Surrogate-model predictions

Compound	Functional	Remark	Ideal work of separation [J/m2]
VN(001) covered by Cu(111)	ML-predicted r2SCAN+rVV10	this method has passed no lab check, and failed one on pairs that react	1.83
Li(110) on Hf-ended SrHfO3(010) (orthorhombic perovskite structure)	ML-predicted r2SCAN+rVV10	this method failed a lab check: a work of adhesion's change between two substrates	1.14